Surrogate-model predictions for real and hypothetical materials.

MnNi3Pd8Pb4 (Fm-3m) by ML-r2SCAN => shear modulus 29 GPa